GeS in P3m1 (calculated at 300 K) was studied in ML-r²SCAN+rVV10, where its lattice thermal diffusivity equals 6 mm²/s.
Ca6Mn2SiSn2Au in P-3 was studied in ML-r²SCAN, where its longitudinal sound speed equals 4.3 km/s.
Within ML-r²SCAN+rVV10 and r²SCAN, SrBa5Te6 in C2/m is found to have a highest polar longitudinal frequency of 145 cm-1.
Within ML-r²SCAN, Y3MnN12 in P4/mmm is found to have a resistivity times mean free path along best axis of 24 ×10⁻¹⁶ Ω m².
Within ML-r²SCAN with HSE06 band edges, Si on Al's site in YAl3(BO3)4 in R32 (in the growth that favours it most) (remark: further charges may be stable) is found to have a formation energy with Fermi level at valence band top (charge 0) of 3.3 eV.
CaI2 in P42/mnm was studied in ML-r²SCAN+rVV10 shifted to the HSE06 gap, where its refractive index at 589 nm equals 2.0.
Within ML-HSE, Ba3Li7NdScGaO11 in C2/c is found to have an electronic polarisability of 30 Å³ per formula unit.
Y2Au4SnAs3 in P-4m2 was studied in ML-r²SCAN, where its interband ε2 (0.75 eV) equals 32.
Hf3SnO8 in P-43m was studied in ML-r²SCAN, where its estimated least direct gap with spin-orbit coupling equals 4.8 eV.
YMg2Ag2P3O12 in I-4 was studied in ML-r²SCAN shifted to the HSE06 gap, where its refractive index at 589 nm (along c) equals 1.7.
Ru at the Cu position in Cu2InBTe4 in I-4 was studied in ML-r²SCAN+rVV10, against HSE06's band edges, where its defect's deepest level, from the nearer band edge equals 0.6 eV.
Within ML-HSE06 + SOC, the interface of Ge0.78125Si0.21875 with Ge0.65625Si0.34375 (substrate: Ge(110)) is found to have an estimated second layer's gap of 0.9 eV.